Estimates from a network trained on simulations

ML-r2SCAN+rVV10 with HSE06 band edges run on monoclinic TaAs2 (20-1)/zircon-type ZrSiO4 (110) interface (remark: this method failed a lab check) finished: n-SBH = 2.1 eV